Predictions of a model fitted to DFT for real and hypothetical materials (not first-principles results):

When triclinic Ba₂YAg₅Po₆ (P1) is calculated with ML-GW (G0W0 from r²SCAN), the estimated band gap is 1.16 eV.
When Ba7MgAl16Zn8S40 (P21/c) is calculated with ML-DFT-HSE06, the estimated band gap is 4.01 eV.